Surrogate-model predictions

formula & functional & remark & result \\
\hline
Fd-3m LaRh2(111) on Pm-3m MgAg(111) & surrogate r²SCAN+rVV10 & - & work of separation per unit area 2.43 J/m² \\
CoAl(110) on Nb2C(0001) (anti-CdI2 structure) & surrogate r²SCAN+rVV10 & this method has passed no lab check, and failed one on pairs that react & interface separation energy 4.81 J/m² \\
Pm-3m LuMg(100) on I4/mmm Gd2BiO2(101) & surrogate r²SCAN+rVV10 & - & work of separation per unit area 2.71 J/m² \\
Pm-3m LuPd(111)/Pm-3m CuAu3(111) junction & surrogate r²SCAN+rVV10 & - & work of separation per unit area 3.2 J/m² \\
Pm-3m CoGa(110)/Fd-3m LiGa(110) junction & surrogate r²SCAN+rVV10 & - & work of separation per unit area 2.14 J/m² \\
Pnma NiGe(001)/Pnma BaCO3(101) junction & surrogate r²SCAN+rVV10 & this method failed a lab check: work of separation & work of separation per unit area 0.51 J/m² \\
Im-3m Ta(110)/P63/mmc Mo2GaC(0001) junction & surrogate r²SCAN+rVV10 & - & work of separation per unit area 6.09 J/m² \\
Pnma Ir2Si(100)/Pm-3m HoTl(110) junction & surrogate r²SCAN+rVV10 & - & work of separation per unit area 3.88 J/m² \\
P4/nmm PbBrF(001)/Fm-3m SrTe(100) junction & surrogate r²SCAN+rVV10 & - & work of separation per unit area 0.26 J/m² \\
Pmmn TaNi3(010)/Pm-3m ZrRu(110) junction & surrogate r²SCAN+rVV10 & - & work of separation per unit area 4.71 J/m² \\
P-6m2 ZrTe(10-10) on R-3m RbLaO2(0001) & surrogate r²SCAN+rVV10 & this method failed a lab check: work of separation & work of separation per unit area 0.32 J/m² \\
Immm Ti3B4(001)/Fm-3m BaTe(100) junction & surrogate r²SCAN+rVV10 & this method failed a lab check: work of separation & work of separation per unit area 0.91 J/m² \\